Surrogate-model predictions (not first-principles results):

According to ML-r²SCAN, Zr4Fe3Ni9 [P63/mmc] has a rms Fermi velocity of 1.6 ×10⁵ m/s. According to ML-r²SCAN, Zn2Ni7Sb6Ir5 [I4mm] has a rms Fermi velocity of 3.3 ×10⁵ m/s. According to ML-r²SCAN, Al1 Ga3 Rh4 Y2 [P-4m2] has a rms Fermi velocity of 5.1 ×10⁵ m/s. At the ML-r²SCAN level, CaPd2Fe2 [P21/m] shows a rms Fermi velocity of 4.0 ×10⁵ m/s. According to ML-r²SCAN, Cu1 Ta4 W3 [P4/mmm] has a rms Fermi velocity of 4.6 ×10⁵ m/s. According to ML-r²SCAN, Au1 Gd1 Ni4 [F-43m] has a rms Fermi velocity of 2.8 ×10⁵ m/s. According to ML-r²SCAN, Ga2 Na1 Pt1 [R-3m] has a rms Fermi velocity of 10 ×10⁵ m/s. At the ML-r²SCAN level, Cu3 Fe4 [P31] shows a rms Fermi velocity of 4.4 ×10⁵ m/s. According to ML-r²SCAN, Ag2Cr3Rh2B4 [Fmmm] has a rms Fermi velocity of 2.6 ×10⁵ m/s. At the ML-r2SCAN+rVV10 level, La1 Te6 Th2 Tl3 [P63/mmc] shows a rms Fermi velocity of 3.8 ×10⁵ m/s. According to ML-r²SCAN, Ga1 Ge1 Sm1 [R-3m] has a rms Fermi velocity of 6.0 ×10⁵ m/s. According to ML-r²SCAN, Cu7 N8 Ti17 [Pmmn] has a rms Fermi velocity of 2.0 ×10⁵ m/s. According to ML-r²SCAN, Pt4 Y3 Zn2 [C2/m] has a rms Fermi velocity of 4.7 ×10⁵ m/s. At the ML-r²SCAN level, Mo2 Pt3 Sr1 [P6/mmm] shows a rms Fermi velocity of 4.1 ×10⁵ m/s. According to ML-r²SCAN, WRh2Au4 [C2/m] has a rms Fermi velocity of 4.4 ×10⁵ m/s. According to ML-r²SCAN, La6 P1 Rh3 [P21/m] has a rms Fermi velocity of 2.1 ×10⁵ m/s. At the ML-r²SCAN level, B2 Ni1 Pt3 [C2/m] shows a rms Fermi velocity of 6.4 ×10⁵ m/s. At the ML-r²SCAN level, As3 La2 Ni4 Ru1 [P-4m2] shows a rms Fermi velocity of 2.7 ×10⁵ m/s. According to ML-r²SCAN, Ag3 Co6 Ir1 Ni4 [Ibam] has a rms Fermi velocity of 3.9 ×10⁵ m/s. According to ML-r²SCAN, B8 Bi1 Ga1 Mo2 [P21] has a rms Fermi velocity of 4.3 ×10⁵ m/s. According to ML-r²SCAN, Al1 C2 Hf4 S1 [P-6m2] has a rms Fermi velocity of 6.0 ×10⁵ m/s. According to ML-r2SCAN+rVV10, Sn2InSb [R-3m] has a rms Fermi velocity of 13 ×10⁵ m/s. According to ML-r²SCAN, La4RuSn8 [Pmm2] has a rms Fermi velocity of 4.0 ×10⁵ m/s. According to ML-r²SCAN, HfMn5NbSi [Imm2] has a rms Fermi velocity of 1.5 ×10⁵ m/s.